A fitted model's guesses for real and hypothetical materials (not calculations)

We ran ML-r2SCAN+rVV10 on VH$_2$RhBr$_2$O$_2$F$_{12}$ (space group #2) and found that its density-of-states mass m$_d$* for holes is 17.4 mₑ.
We ran ML-HSE06 on KCsCl$_2$ (space group #166) and found that its bandgap calculated with spin–orbit coupling (SOC) is 6.29 eV.